| crystal | symmetry | functional | mean linear thermal expansion coefficient at 300 K from r2SCAN [10⁻⁶/K] |
|---|---|---|---|
| Hf7SiSn3PdRh6 | R3m | ML-r2SCAN, quasi-harmonic to first order | 8.0 |